About these data: all values are estimated by a machine-learned model of the named method and are neither calculated nor measured. Some random noise has been added.

Result for substitutional Hf on the Si site neighboring Cr at an interstitial site in zinc-blende Si0.5Ge0.5 (F-43m, ordered alloy phase), estimated HSE06 level, binding energy (positive if they attract) (between neutral defects): 1.4 eV.
Applied to the hydrogen interstitial next to tungsten replacing hafnium in ordered Hf<sub>0.5</sub>Zr<sub>0.5</sub>O<sub>2</sub> (Pc, monoclinic, ordered alloy phase), estimated HSE06 gives the binding energy for neutral defects (isolated defects minus complex) as about 3.81 eV.
Here the E_bind (positive if bound) for neutral defects for B on Si's site next to Bi on Si's site in zinc-blende SiGe (F-43m, an ordered alloy) is given by estimated HSE06 as about 1.65 eV.
Estimated r2SCAN segregation energy (best interface site versus semiconductor bulk, negative values favour pile-up) for tantalum at an interstitial site located at the Si(100)/ScNi (relaxed from COD 1523178) boundary (remark: an idealized interface): -2.1 eV.
The estimated r2SCAN value of the energy of segregation (dopant at the optimal interface site minus dopant in the semiconductor) for the Ga_Si substitutional defect at the interface of Ga$_2$O$_3$ on Si$_3$Ge(001) (remark: an idealized interface; a learned potential made the glass) is -0.2 eV.
The entry for Be on Zr's site next to W on Zr's site in monoclinic ZrO2 (P21/c) records the estimated HSE06 binding energy (positive if they attract) (between neutral defects) as about 1.6 eV.
What does estimated r2SCAN give for the interfacial work of separation of Ni(001) bonded to ZrO$_2$(-111) (baddeleyite structure) with 11.3 atoms of hydrogen per square nanometre in between (remark: not checked against measurements)? 0.67 J/m^2.
Next is a pair made of a boron substitutional on germanium and a gallium substitutional on germanium (BGe–GaGe) in tetragonal germanium oxide, where estimated HSE06 puts the binding energy (positive if they attract) (between neutral defects) at 0.2 eV.
For Au on C's site next to interstitial Co in C (Fd-3m), the estimated HSE06 binding energy (positive if they attract) (between neutral defects) is 5.1 eV.
System: a nickel–hydrogen defect pair ($\mathrm{Ni_{i}}$–$\mathrm{H_{F}}$) in calcium fluoride (Fm$\bar{3}$m, No. 225); functional: estimated HSE06; E$_{bind}$ (> 0 is attractive) for neutral defects: about 4.9 eV.
The entry for substitutional phosphorus neighboring sodium in an interstitial position in Ge (germanium) records the estimated HSE06 association energy (neutral defects, energy cost of separating the pair) as 0.5 eV.
For the Fe(110)/SrF$_2$(111) (fluorite structure) interface with 2.3e14 sulfur atoms per square centimetre (remark: not checked against measurements), the estimated r2SCAN film-substrate work of separation (including relaxation, with the impurity remaining on the surface where it is more stable) is about 0.2 J/m^2.
For a defect pair of an interstitial vanadium atom and an interstitial Au atom in zinc-blende Si<sub>0.5</sub>Ge<sub>0.5</sub> (ordered alloy phase), estimated HSE06 gives the binding energy (positive if they attract) (between neutral defects) as about 1.28 eV.
